# Surrogate-model predictions for possibly hypothetical materials

- bilayer strontium ruthenate (Cmc21): ML-HSE06 hybrid DFT estimated band-gap energy 0.1 eV
- Ca(N3)F (P-6m2): ML-PBE0 estimated band-gap energy 6.2 eV